Within ML-DFT-r2SCAN, ZnAuAgCu (I-4m2) is found to have a N(EF) of 0.265 per eV per atom.